Machine-learning estimates, not calculations

tetragonal ZrO$_{2}$ (#137), vanadium hopping between interstitial positions, 2+ charge state
functional: ML-predicted r2SCAN
migration barrier: 2.4 eV

InP, Hf(i) carrying total charge 0, zinc-blende
functional: surrogate r2SCAN
migration enthalpy: 1.35 eV

diamond-cubic elemental silicon, interstitial vanadium diffusion, singly positive
functional: ML-predicted DFT-HSE06
migration barrier: 1.14 eV

SiC (P63mc), La_Si + V_Si complex in charge state +3, 4H
functional: surrogate HSE06
migration barrier: 5.5 eV

GaN, Sr on the Ga site paired with a Ga vacancy [-4], wurtzite
functional: estimated r2SCAN
migration barrier: 2.51 eV

SrTiO3 (I4/mcm), migration of interstitial molybdenum, tetragonal, charge +2
functional: surrogate HSE06
energy barrier for diffusion (excluding formation): 1.78 eV

WS2 (P63/mmc), migration of interstitial Ta, bulk 2H, charge +2
functional: ML-estimated r2SCAN
long-range migration barrier: 1.53 eV

Cu2O, Fe in interstitial configuration in the +3 charge state, cuprite
functional: surrogate HSE06
migration energy: 0.64 eV

germanium, Cd_i [+2]
functional: estimated HSE06
migration enthalpy: 0.39 eV

β-Si3N4, interstitially diffusing C carrying total charge 0
functional: estimated r2SCAN
migration barrier: 1.12 eV

HfSiO4 (I41/amd), mobile interstitial C, q = 0, zircon-type
functional: ML-HSE06
migration barrier: 1.75 eV

CdTe, He in interstitial configuration with charge 0, zinc-blende
functional: estimated r2SCAN
diffusion barrier: 0.55 eV